Properties predicted by machine learning for materials that may not exist (not first-principles results).

ML-r2SCAN on a learned potential's paths run on MoN [P6₃/mmc], vacancy-mediated N self-diffusion, path: the easiest finished: activation barrier for hopping = 2.14 eV